ML-r2SCAN+rVV10 predicts that Ge4Sb3S (Cmmm) has a shear modulus of elasticity of 30.4 GPa. ML-HSE predicts that CoNiF4 (Cmmm) has a predicted band gap E_g of 4.84 eV. ML-r2SCAN with HSE06 band edges gives the ErPt2/AlGaN2 (000-1) contact (remark: this method failed a lab check; 4f levels left out) an n-SBH of 1.46 eV. ML-r2SCAN+rVV10 with HSE06 band edges gives monolayer SnO supported on Cu3Au (111) (remark: this method failed a lab check) an n-SBH of 1.48 eV. ML-r²SCAN predicts that FeSc12Zr3C12N (R-3) has a predicted band gap E_g of 0.00 eV. ML-r²SCAN predicts that amorphous Si0.49Y0.27Al0.24O1.163N0.388 (remark: a learned potential made the glass) has an energy of formation per atom of -2.70 eV/atom. ML-r²SCAN gives RbSrGe6Pb3I21(011) surface (Pm) an E_vac − E_VBM of 6.01 eV. ML-r2SCAN+rVV10 gives amorphous Si54Mg31Au15 oxynitride with 23% N (remark: a learned potential made the glass) a ΔE_form of -2.36 eV/atom.